Surrogate-model predictions.

crystal & symmetry & system & functional & remark & result \\
\hline
Sc$_6$SeO$_{12}$ & R$\bar{3}$, #148 & N atom occupying an O lattice site (NO) & ML-HSE06 & further charges may be stable & transition level above valence band (0/-1) 2.12 eV \\
Al$_x$Ga$_{1-x}$Sb (x = 0.0625)–GaSb heterointerface, strained to InP (001) & - & - & ML-HSE06 with spin–orbit coupling & this method failed a lab check & electron barrier from the first layer into the second 0.01 eV \\
RhPdBe$_2$ & Fm$\bar{3}$m, #225 & (210)-oriented surface & ML-r²SCAN & - & work function 4.50 eV \\
Rb$_3$Ac$_2$AuS$_4$ & P2/m, #10 & - & ML-r²SCAN & - & electronic permittivity by r2SCAN 4.50 \\
In0.3125Al0.3125Ga0.375As0.75Sb0.25/AlAs0.1875Sb0.8125 on InP(001) & - & - & ML-HSE06 with spin–orbit coupling & this method failed a lab check & electron barrier from the first layer into the second 0.42 eV \\
ErAs/Si(100), with interfacial C & - & - & ML-r²SCAN & - & interface energy 1.38 J/m² \\
LiCaBO3 & P21/c & - & ML-r²SCAN & - & electronic permittivity 2.85 \\
Cu$_4$SiP$_8$ & I4$_1$/a, #88 & Se atom occupying a P lattice site (SeP) & ML-r2SCAN with HSE06 band edges & further charges may be stable & transition level above valence band (+1/0) 1.40 eV \\
Ti$_9$Ta$_9$Sc$_{17}$Ga$_{37}$ & Immm, #71 & (121)-oriented surface & ML-r²SCAN & - & surface energy 1.75 J/m2 \\
CoNiRh & Amm2, #38 & - & ML-r²SCAN & - & formation energy 0.02 eV/atom \\
SrRh$_2$In$_2$Be & P4/mmm, #123 & - & ML-r²SCAN & - & predicted band gap 0.00 eV \\
PbTiO$_3$–SrHf$_x$Ge$_{1-x}$O$_3$ (x = 0.25) heterointerface, strained to KNb$_{0.75}$Sb$_{0.25}$O$_3$ (001) & - & - & an ML model of a dielectric-dependent hybrid with spin–orbit coupling & this method failed a lab check & electron barrier from the first layer into the second 0.82 eV \\
CaCuZn$_4$ & Pmma, #51 & - & ML-r²SCAN & - & shear modulus 31.1 GPa \\
amorphous Er$_{0.6}$Sc$_{0.4}$O$_{1.5}$/GaAs interface & - & - & ML-r2SCAN with hybrid band edges & a learned potential made the glass; this method failed a lab check; 4f levels left out & electron barrier 1.97 eV \\
Ca$_6$MnNiPd$_6$ & R$\bar{3}$m, #166 & - & ML-r²SCAN & - & plasma frequency 3.16 eV \\
Cr2Ge3O12 & I-4 & - & ML-r2SCAN+rVV10 & - & hole mass 11.2 m_e \\
P$_3$N$_5$ (triphosphorus pentanitride) & P$\bar{3}$, #147 & - & ML-r2SCAN+rVV10 & - & shear modulus 100 GPa \\
Zn$_2$Co$_2$Ni$_4$O$_{12}$F & Pm, #6 & - & ML-r2SCAN+U & without LO-TO splitting & highest zone-center phonon frequency 731 cm-1 \\
Mg$_5$Ga$_6$Fe$_6$Pd$_{20}$ & P4mm, #99 & - & ML-r²SCAN & - & mean linear thermal expansion at 300 K 13.8 ppm/K \\
LaMg$_5$Ga$_2$ & Immm, #71 & (107)-oriented surface & ML-r²SCAN & - & work function 3.73 eV \\
Rb$_4$O$_3$ & I4$_1$/amd, #141 & - & ML-r²SCAN & - & mean linear thermal expansion at 300 K 29.1 ppm/K \\
Cd4In14Re5SbO5 & Pma2 & - & ML-r²SCAN & - & bulk modulus 91 GPa \\
Th$_4$ReN$_2$ & I4/mmm, #139 & - & ML-PBEsol & - & predicted band gap 0.00 eV \\
double-layer Ta$_2$NiS$_6$ & - & - & ML-r2SCAN+rVV10 & this method failed a lab check & work of separation 0.328 J/m² \\